The (0001) surface of SrSnTeO6 (space group P312) was studied in ML-r2SCAN, where its surface energy equals 0.9 J/m2.